Surrogate-model predictions

We ran ML-estimated r2SCAN+rVV10 on Pnnm PtGe2(110) on Fm-3m HfN(100) and found that its work of separation is 1.82 J/m².

We ran ML-estimated r2SCAN+rVV10 on orthorhombic Ag3Sn (021) grown on tetragonal Sn (100) and found that its work of separation is 1.17 J/m².

When tetragonal Nb21S8 (110) grown on tetragonal CuAlS2 (101) is calculated with ML-estimated r2SCAN+rVV10 (remark: this method failed a lab check: work of separation), the work of separation is 2.55 J/m².

We ran ML-estimated r2SCAN+rVV10 on P4/nmm SnO(001) on I-4 Cu2ZnSnS4(100) and found that its work of separation is 0.57 J/m².

We ran ML-estimated r2SCAN+rVV10 on γ′-Cu3Al (001) grown on orthorhombic Bi2SiO5 (110) (remark: this method failed a lab check: work of separation) and found that its work of separation is 2.04 J/m².

We ran ML-estimated r2SCAN+rVV10 on P42/mnm CrO2(110) on P4/nmm CaHBr(001) (remark: this method failed a lab check: work of separation) and found that its work of separation is 0.4 J/m².

We ran ML-estimated r2SCAN+rVV10 on Fd-3m LiGa(111) on Im-3m V(110) and found that its work of separation is 2.62 J/m².

When rutile RuO2 (101) grown on hexagonal SrPd5 (10-10) is calculated with ML-estimated r2SCAN+rVV10, the work of separation is 2.17 J/m².

We ran ML-estimated r2SCAN+rVV10 on cubic K2SnCl6 (110) grown on cubic Cu3NbSe4 (110) and found that its work of separation is 0.27 J/m².

We ran ML-estimated r2SCAN+rVV10 on hexagonal WC (10-10) grown on orthorhombic CuSbS2 (001) (remark: this method failed a lab check: work of separation) and found that its work of separation is 1.19 J/m².

When spinel Mg2GeO4 (111) grown on orthorhombic SrZnO2 (001) is calculated with ML-estimated r2SCAN+rVV10, the work of separation is 2.67 J/m².

When wolframite InNbO4 (11-1) grown on tetragonal Ag2BaGeS4 (001) is calculated with ML-estimated r2SCAN+rVV10, the work of separation is 0.75 J/m².

When P21/m Bi2In4S9(100) on R-3m NaLuS2(10-14) is calculated with ML-estimated r2SCAN+rVV10, the work of separation is 0.48 J/m².

When Fm-3m Co2MnSn(100) on Pa-3 PtAs2(100) is calculated with ML-estimated r2SCAN+rVV10 (remark: this method failed a lab check: work of separation), the work of separation is 3.19 J/m².

When tetragonal CoPt (101) grown on trigonal Te (10-10) is calculated with ML-estimated r2SCAN+rVV10 (remark: this method failed a lab check: work of separation), the work of separation is 1.66 J/m².

We ran ML-estimated r2SCAN+rVV10 on CoAl(110) on AlPO4(10−12) (berlinite structure) (remark: this method failed a lab check: a work of adhesion's change between two substrates) and found that its work of separation is 0.78 J/m².

When cubic Co2MnSi (110) grown on cubic Ge (110) is calculated with ML-estimated r2SCAN+rVV10 (remark: this method failed a lab check: work of separation), the work of separation is 3.02 J/m².

We ran ML-estimated r2SCAN+rVV10 on fcc Rh (100) grown on cubic CdTe (110) (remark: this method failed a lab check: work of separation) and found that its work of separation is 2.09 J/m².

We ran ML-estimated r2SCAN+rVV10 on P63/mmc Ru(10-10) on P42/mnm MgF2(100) (remark: this method failed a lab check: work of separation) and found that its work of separation is 0.52 J/m².

When antiperovskite Ti3InN (111) grown on hexagonal Ti5Si3 (10-10) is calculated with ML-estimated r2SCAN+rVV10, the work of separation is 3.7 J/m².

We ran ML-estimated r2SCAN+rVV10 on B2 HoMg (110) grown on cubic PbTe (110) (remark: this method failed a lab check: work of separation) and found that its work of separation is 1.57 J/m².

When Fm-3m ThN(100) on Pna21 ZnSiN2(010) is calculated with ML-estimated r2SCAN+rVV10 (remark: this method failed a lab check: work of separation), the work of separation is 2.89 J/m².

We ran ML-estimated r2SCAN+rVV10 on Pm-3n Nb3Sn(111) on Pm-3m HoMg(100) and found that its work of separation is 2.91 J/m².

When hexagonal Tc (10-11) grown on cubic YH2 (110) is calculated with ML-estimated r2SCAN+rVV10, the work of separation is 2.6 J/m².